Approximate values from a learned model for materials that may not exist (not first-principles results):

We ran ML-r²SCAN on Ca3SrO4 (C2/m) and found that its bulk modulus B is 108 GPa. We ran ML-r²SCAN on Mo₂PSe₂ (P2₁/m, #11) and found that its bulk modulus B is 80 GPa.